Values estimated by a neural network for materials that may not exist

amorphous SiBON (34.4 at.% Si, 5.1 at.% B, 28.4 at.% O and 32 at.% N) / ML-r2SCAN+rVV10 (remark: a learned potential made the glass) / ΔE_f -1.81 eV per atom
amorphous Co36B45Ni19 / ML-r²SCAN (remark: a learned potential made the glass) / ΔE_f -0.06 eV per atom
amorphous AlSiCaON (30.1 at.% Al, 6.3 at.% Si, 5.4 at.% Ca, 48.3 at.% O and 9.9 at.% N) / ML-r2SCAN+rVV10 (remark: a learned potential made the glass) / ΔE_f -2.86 eV per atom
amorphous SiAlON (25 at.% Si, 16 at.% Al, 28.9 at.% O and 30.1 at.% N) / ML-r2SCAN+rVV10 (remark: a learned potential made the glass) / ΔE_f -2.02 eV per atom
amorphous C28S40Te32 / ML-r2SCAN+rVV10 (remark: a learned potential made the glass) / ΔE_f -0.01 eV per atom
amorphous tantalum bismuth titanium oxide (Bi/(Ta+Bi+Ti) = 0.32, Ti/(Ta+Bi+Ti) = 0.12) / ML-r2SCAN+rVV10 (remark: a learned potential made the glass) / ΔE_f -2.65 eV per atom
amorphous boron silicon oxide (B0.78Si0.22O1.61) / ML-r2SCAN+rVV10 (remark: a learned potential made the glass) / ΔE_f -2.63 eV per atom
amorphous P84S16 oxide / ML-r2SCAN+rVV10 (remark: a learned potential made the glass) / ΔE_f -2.11 eV per atom
amorphous SiAlSrON (35 at.% Si, 3.7 at.% Al, 2.9 at.% Sr, 18.1 at.% O and 40.3 at.% N) / ML-r2SCAN+rVV10 (remark: a learned potential made the glass) / ΔE_f -1.65 eV per atom
amorphous Si58Mo31Sc11 oxynitride with 89% N / ML-r2SCAN+rVV10 (remark: a learned potential made the glass) / ΔE_f -1.24 eV per atom
amorphous silicon zirconium lithium oxide (Zr/(Si+Zr+Li) = 0.28, Li/(Si+Zr+Li) = 0.24) / ML-r2SCAN+rVV10 (remark: a learned potential made the glass) / ΔE_f -3.09 eV per atom
amorphous Ta63Ge25Co12 oxide / ML-r2SCAN+rVV10 (remark: a learned potential made the glass) / ΔE_f -2.64 eV per atom